At the ML-r2SCAN level, orthorhombic CdSeS<sub>4</sub> in Pmn2<sub>1</sub> shows a largest thickness-shear coupling k² of 3 %. At the ML-r2SCAN level, rhombohedral Sc<sub>2</sub>LaAg<sub>2</sub>Al<sub>7</sub> in R-3m shows a reflectance at 550 nm of 59 %. According to ML-r2SCAN, hexagonal Zr<sub>2</sub>CSb<sub>2</sub> in P6<sub>3</sub>/mmc has a volume of 22 Å3/atom. According to ML-r2SCAN, monoclinic Cs<sub>2</sub>CdTiO<sub>4</sub> in P2<sub>1</sub>/c has an estimated hydrostatic deformation potential of the gap (dE_g/dlnV) of -3.4 eV. At the ML-r2SCAN level, tetragonal Mn<sub>4</sub>FeCu<sub>15</sub> in P4/mmm shows a root mean square (RMS) electron velocity on the Fermi surface of 6.0 ×10⁵ m/s. According to ML-r2SCAN, monoclinic Ra<sub>3</sub>CuPtO<sub>6</sub> in C2/c has a width of the widest forbidden frequency range between phonon bands of 20 1/cm. At the ML-r²SCAN, against HSE06's band edges level, K on the Ba site in orthorhombic BaFe<sub>2</sub>Nb<sub>2</sub>O<sub>9</sub> in Fmm2 shows a trap depth of the deepest defect level, relative to the nearest band edge of 0.7 eV. According to ML-r²SCAN+U, Sr2CeMn4CuO14 in Fm-3m has a transport spin polarisation of 95 %. At the ML-r2SCAN level, rhombohedral Sr<sub>2</sub>BiRuO<sub>6</sub> in R-3m shows an estimated E<sub>g</sub>^dir of 0.7 eV. According to ML-r²SCAN+rVV10, monoclinic La<sub>6</sub>Sb<sub>3</sub>As<sub>2</sub>S in C2/m has a largest principal value of ω<sub>p</sub> of 2.8 eV. At the ML-r2SCAN level, orthorhombic Lu<sub>7</sub>BaCo<sub>10</sub>Al<sub>12</sub> in Amm2 shows a site magnetic moment (max.) of 1.2 μB. At the ML-r²SCAN+rVV10 level, C28H24CoN6Cu8 in P-1 shows a spacing of the two lowest conduction bands in the spin channel of the CBM of 0.1 eV. According to ML-r²SCAN+U, LiCoCrO4 in Imma has an energy offset ΔE to the next same-spin valence band of 0.01 eV. At the ML-r²SCAN+rVV10 level, BeZn8CdSe2S8 in Imm2 (at 300 K) shows a 100 × κ<sub>C</sub>/(κ<sub>P</sub> + κ<sub>C</sub>) of 2. At the ML-r2SCAN level, Na6WN4 in P42/nmc shows a phonon free energy F<sub>ph</sub>(50 K) of 54 meV atom⁻¹. At the ML-r2SCAN level, orthorhombic Ir<sub>4</sub>VGe in Pmc2<sub>1</sub> shows a Debye characteristic temperature of 372 K.